Task: estimate the ML-r2SCAN shifted to the HSE06 gap result for K₃TlS₂O₆ in P3̄, no. 147.
Answer: n_o(589 nm) 1.7

Q: What does ML-r2SCAN+U shifted to the HSE06 gap give for TiBi₃V₆O₂₄ in R3, no. 146?
A: The n_o(589 nm) is 2.4.

Q: What does ML-r2SCAN shifted to the HSE06 gap give for CaF₂ in P4₂/mnm, no. 136?
A: The n_o(589 nm) is 1.4.

Task: estimate the ML-r2SCAN+rVV10 shifted to the HSE06 gap result for Ca2LuSnTeBrF6 in P-31m.
Answer: n_o(589 nm) 2.2